Source of all values: a machine-learned model estimating the named method's output, not calculations or measurements. Some random noise has been added.

In this work, the segregation energy (dopant energy at the best interface site minus that inside the semiconductor) for the WSi2/Ge(100) heterointerface hosting one ruthenium atom in an interstitial position (remark: an idealized interface) at the ML-estimated DFT-r2SCAN level is -2.9 eV.
According to ML-estimated DFT-r2SCAN, the dopant segregation energy (positive if the dopant prefers the semiconductor interior to every interface site) for one lithium atom in an interstitial position at the buried interface of a-Sn0.6Zn0.4O1.6-covered Si(100) (remark: an idealized interface; a learned potential made the glass) equals -2.2 eV.
Question: For substitutional tin on the Si site at the plane of contact between Zn (hcp) and Si(110) (remark: an idealized interface), what is the dopant segregation energy in ML-estimated DFT-r2SCAN? Answer: -0.6 eV.
For a system consisting of an interface between Er5Si3 and Si(111) containing one indium atom in place of a host Si atom (remark: an idealized interface), the ML-estimated DFT-r2SCAN segregation energy (final minus initial energy as the dopant leaves the semiconductor interior for the best interface site) is about -1.39 eV.
Based on ML-estimated DFT-r2SCAN, the segregation energy (minimum dopant energy over interface sites minus its energy within the semiconductor) for tungsten at an interstitial site at the interface that Si(110) forms with V3Si (remark: an idealized interface) is estimated at -3.1 eV.
The segregation energy (minimum dopant energy over interface sites minus its energy within the semiconductor) that ML-estimated DFT-r2SCAN assigns to one beryllium atom in place of a host Si atom where Pt meets SiGe(110) (remark: an idealized interface) is -0.7 eV.
The ML-estimated DFT-r2SCAN dopant segregation energy (positive if the dopant prefers the semiconductor interior to every interface site) for the manganese interstitial at the interface of VGe2 on Si(100) (remark: an idealized interface) is -1.6 eV.
The short answer is that the ML-estimated DFT-r2SCAN segregation energy (negative when the best interface site is more stable than a site inside the semiconductor) for one tungsten atom in an interstitial position located at the Si(111)/TiCu2Al boundary (remark: an idealized interface) is about -2.3 eV.
Result for an interface between Nb3Sn and Si(100) containing a single gallium atom replacing Si (remark: an idealized interface), ML-estimated DFT-r2SCAN level, interface segregation energy (lowest-energy interface site minus semiconductor bulk site): -1.11 eV.
Going by ML-estimated DFT-r2SCAN, the segregation energy (dopant energy at the best interface site minus that inside the semiconductor) for the titanium interstitial at the Si(100) face beneath a layer of Ni5Ga3 (relaxed from COD 1523251) (remark: an idealized interface) should be about -1.7 eV.
The table lists the ML-estimated DFT-r2SCAN segregation energy (negative when the best interface site is more stable than a site inside the semiconductor) for an interstitial nitrogen atom at the plane of contact between ScPd2Ga and Ge(100) (remark: an idealized interface) as about -2.93 eV.
